Surrogate-model predictions

compound & symmetry & case & method & remark & result \\
\hline
monoclinic ZrO2 & - & first-neighbour pair formed by Nb substituting for Zr and Si substituting for O & estimated HSE06 & shallow levels aren't counted & ε(+1/-1) above the valence band maximum 3.01 eV \\
SiC & - & substitutional Mn on the Si sublattice diffusing with a Si vacancy in charge state 0, 3C & ML-predicted r2SCAN & - & activation energy for migration 4.85 eV \\
InGaZnO4 & P2/m & nearest-neighbour configuration of a single Sr atom replacing In and Mg on the In sublattice, an ordered alloy & estimated HSE06 & shallow levels aren't counted & ε(+1/0) above the valence band maximum 0.36 eV \\
alpha-quartz SiO2 & P3221 & calcium replacing a silicon atom next to a silicon vacancy & ML-estimated HSE06 & shallow levels aren't counted & transition level below conduction band (0/-1) 4.83 eV \\
zinc-blende SiGe & - & Ga on Si's site next to Zn on Si's site, an ordered alloy & estimated HSE06 & - & association energy for Ga_Si(-1) + Zn_Si(0) → Ga_Si–Zn_Si(-1) 0.03 eV \\
monoclinic HfO2 & - & Na_i defect and P at a site normally held by O on neighbouring sites & estimated HSE06 & - & binding energy (attraction positive) for P_O(+1) + Na_i(+1) → P_O–Na_i(+2) 0.1 eV \\
corundum (Al2O3) & - & Li_Al-Mg_Al complex & estimated HSE06 & shallow levels aren't counted & 0/-1 level, VBM-referenced 1.17 eV \\
wurtzite GaN & - & extra Cu atom between lattice sites adjacent to Ag substituting for Ga & ML-predicted HSE06 & - & binding energy (positive if they attract) (Fermi level at the valence band's top) 0.47 eV \\
ZnO & P63mc & Pd interstitial, q = +2, wurtzite & estimated r2SCAN & - & migration barrier 0.93 eV \\
sinoite (Si2N2O) & - & nearest-neighbor pair of a Mn_i interstitial and P in place of one Si atom & ML-HSE06 & shallow levels aren't counted & -1/-2 ionization level above the VBM 5.63 eV \\
rutile TiO2 & P42/mnm & Se occupying one O site in the first coordination shell of P on the O sublattice & ML-estimated HSE06 & shallow levels aren't counted & location of ε(+8/+7) above the valence band edge 0.48 eV \\
diamond (C) & - & Al on C's site next to Re on C's site & surrogate HSE06 & - & binding energy (positive if they attract) (Fermi level at the valence band's top) 2.68 eV \\
HfZrO4 & Pc & nearest-neighbor pair of a vacancy on the O site and substitutional Te on the O sublattice, an ordered alloy & ML-predicted HSE06 & shallow levels aren't counted & (+2/+1) level measured from the valence band maximum 4.07 eV \\
HfSiO4 & I41/amd & Ag in place of one Hf atom paired with In substituting for Si & estimated HSE06 & shallow levels aren't counted & transition level above valence band (+1/0) 0.21 eV \\
beta-Ga2O3 & - & substitutional Al on the Ga sublattice next to substitutional Ni on the Ga sublattice & estimated HSE06 & shallow levels aren't counted & +1/0 thermodynamic level below the CBM 3.12 eV \\
β-Si3N4 & - & Y_Si-Cr_i complex & ML-estimated HSE06 & shallow levels aren't counted & position of the +1/0 level above the VBM 2.21 eV \\
diamond-cubic Ge & - & first-neighbour pair formed by S at a site normally held by Ge and the Pd_Ge substitutional defect & surrogate HSE06 & - & defect-pair binding energy for Pd_Ge(-1) + S_Ge(0) → Pd_Ge–S_Ge(-1) 1.27 eV \\
rutile GeO2 & - & nearest-neighbor pair of antimony in place of one germanium atom and silver at a germanium site & ML-predicted HSE06 & - & binding energy for E_F pinned at the conduction band's bottom 1.2 eV \\
cubic InP & F-43m & nitrogen interstitial beside substitutional gallium on the phosphorus sublattice & surrogate HSE06 & - & binding energy (attraction positive) for Ga_P(+2) + N_i(+1) → Ga_P–N_i(+3) 1.05 eV \\
tetragonal SrTiO3 & I4/mcm & Fe on Ti's site next to La on Ti's site & surrogate HSE06 & - & reaction energy gain for Fe_Ti(+1) + La_Ti(-1) → Fe_Ti–La_Ti(0) 0.14 eV \\
hexagonal BN & - & extra Cl atom between lattice sites paired with the B vacancy at nearest-neighbour distance & surrogate HSE06 & shallow levels aren't counted & ε(+1/0) above the valence band maximum 0.57 eV \\
tungstenite (WS2) & P63/mmc & Ni at a W site beside substitutional C on the S sublattice & surrogate HSE06 & - & binding energy, neutral complex from neutral partners 0.52 eV \\
hexagonal La2O3 & - & Mo substituting for La paired with Sn substituting for La & ML-estimated HSE06 & shallow levels aren't counted & depth of the -4/-5 level below the CBM 0.11 eV \\
zinc-blende GaAs & F-43m & Re_Ga-Sc_Ga pair & surrogate HSE06 & - & binding energy of the +1 complex 0.1 eV \\
wurtzite AlN & P63mc & substitutional Sn on the Al site and substitutional Ge on the Al site side by side & ML-HSE06 & - & neutral binding energy 1.58 eV \\
wurtzite BeO & - & S_O-C_i complex & ML-predicted HSE06 & - & energy released by the reaction S_O(0) + C_i(+1) → S_O–C_i(+1) 1.03 eV \\